Neural-network predictions for materials that may not exist:

Calculations on cubic Dy5Al3O12(100) surface (Ia-3d, cubic) with ML-r²SCAN yield an adsorption energy E_ads of N at the r2SCAN level of 1.1 eV.
Calculations on orthorhombic In3As2(130) surface (Cmcm, orthorhombic) with ML-r²SCAN yield a DFT-r2SCAN CH3 adsorption energy of 0.8 eV.
With ML-r²SCAN, we obtain for orthorhombic NiMgSn8(010) surface (C222, orthorhombic) an adsorption energy E_ads of F at the r2SCAN level of -1.1 eV.
With ML-r²SCAN, we obtain for orthorhombic K2SnBi(010) surface (Pbcm, orthorhombic) an adsorption energy E_ads of N at the r2SCAN level of 1.4 eV.
With ML-RPBE, we obtain for orthorhombic BeTi4N5(010) surface (Immm, orthorhombic) an E_ads(S) from RPBE of -0.7 eV.
With ML-r²SCAN, we obtain for tetragonal NiLa3(112) surface (I4/mmm, tetragonal) a DFT-r2SCAN OH adsorption energy of -2.5 eV.
Calculations on the (0001) surface of MgTiO3 (R-3) with ML-RPBE yield a ΔE_CO* (RPBE) of -0.3 eV.
With ML-r²SCAN, we obtain for orthorhombic BaAcCu4(102) surface (Pmmm, orthorhombic) an adsorption energy E_ads of S at the r2SCAN level of -2.8 eV.